Machine-learning estimates, not calculations

With ML-predicted r2SCAN+rVV10, we obtain for Cmcm Pd3Te2(110) on I4/mmm La2O2Te(101) (remark: this method failed a lab check: work of separation) a work of separation of 0.97 J/m^2. Calculations on B2 NdCd(111) on hexagonal TaB₂(0001) with ML-predicted r2SCAN+rVV10 yield a work of separation of 3.77 J/m^2. Calculations on zircon-type HfSiO₄(110) on cubic CsH(100) with ML-predicted r2SCAN+rVV10 yield a work of separation of 0.34 J/m^2. With ML-predicted r2SCAN+rVV10, we obtain for tetragonal MoO₂(100) on NaCl-type TbAs(100) a work of separation of 1.09 J/m^2.